Estimated by a model fitted to DFT

We ran ML-predicted r2SCAN+rVV10 on the fcc Cu(100)/orthorhombic MoP2(010) interface and found that its work of separation is 2.27 J/m². When I4/m Nb5Te4(100) on C2/m SrBi2O4(100) is calculated with ML-predicted r2SCAN+rVV10 (remark: this method failed a lab check: work of separation), the work of separation is 0.2 J/m².